* rhombohedral NaInSe2(10-14) with a fcc Ag(110) overlayer: ML-r2SCAN+rVV10 with HSE06 band edges (remark: this method failed a lab check) Schottky barrier to the conduction band 0.10 eV
* orthorhombic AlTaO4(010) with a C15 ZrW2(100) overlayer: ML-r2SCAN+rVV10 with HSE06 band edges (remark: this method failed a lab check) Schottky barrier to the conduction band 0.67 eV
* P6/mmm MgB2(0001) on F-43m VFeSb(100): ML-r2SCAN+rVV10 with HSE06 band edges (remark: this method failed a lab check) Schottky barrier to the conduction band 0.69 eV
* trigonal La2O2S(0001) with a hexagonal Mg(0001) overlayer: ML-r2SCAN+rVV10 with HSE06 band edges (remark: this method failed a lab check) Schottky barrier to the conduction band 0.79 eV